Values estimated by a neural network for known or invented materials.

Mg2BaP2(10-12) in P-3m1, trigonal was studied in ML-r2SCAN, where its specific surface energy equals 0.69 J m⁻². Within ML-HSE06 + SOC, the interface of ZnTe with CdS0.5625Se0.4375, (001) orientation, at the in-plane lattice constant of InP (remark: this method failed a lab check) is found to have a barrier height for electrons going from ZnTe to CdS0.5625Se0.4375 of -1.48 eV. Within ML-r2SCAN+rVV10, C13H14ClNO2S2 in P21, monoclinic is found to have an effective mass of electrons of 7.3 m_0. Zr3Se4 in Cmmm was studied in ML-r2SCAN+rVV10, where its plasma frequency equals 4.53 eV. a-(ZrO₂)₀.₆₀₇(Al₂O₃)₀.₁₉(SiO₂)₀.₂₀₂ was studied in ML-r2SCAN+rVV10 (remark: a learned potential made the glass), where its energy of formation ΔEf equals -3.40 eV per atom. Within ML-r2SCAN, Rh2Cr2Nb(10-12) in P3m1, trigonal is found to have a work function φ of 4.26 eV. Within ML-r2SCAN with HSE06 band edges, antisite Bi on the Mg sublattice (Bi(Mg)) in V4Bi6MgO20 in P-1, triclinic (growth conditions giving the lowest defect formation energy) (remark: further charges may be stable) is found to have a formation energy with the Fermi level at midgap of -0.20 eV. Within ML-r2SCAN+rVV10, MgBe3Te4 in C2/c is found to have a formation energy from the elements of -0.52 eV per atom. melt-quenched amorphous Al0.62Ta0.38O1.88 was studied in ML-r2SCAN with HSE06's shift (remark: a learned potential made the glass; this method failed a lab check), where its predicted Tauc gap equals 4.95 eV. the MgAl2O4(110) (Fd-3m)/MgMoO4(110) (C2/m) interface was studied in ML-r2SCAN+rVV10 (remark: this method failed a lab check), where its W_sep equals 1.13 J m⁻². a Ni3Sn4 contact on AlGaAs2(001) was studied in ML-r2SCAN, where its interfacial energy γ equals 0.94 J m⁻². CuZr2Si in Pmc21, orthorhombic was studied in ML-r2SCAN, where its plasma frequency equals 2.95 eV.